Estimates, from a fitted model

# ML-estimated room-temperature thermal conductivity [W/mK]
CaBiNi [F-43m]: 15.7
Rb2Al2As3: 1.70
SnS0.6Se0.4: 1.08
Zr2Ni4P3: 4.07
BaAg2SnTe4: 0.480
CeAl20V1.96P0.04: 10.7
TiN0.372O0.558: 18.7
Bi25O39Sc: 1.09